Formula  Functional  Interface energy [J/m²]
GaP(100) contacted by TiAl  ML-r²SCAN  0.09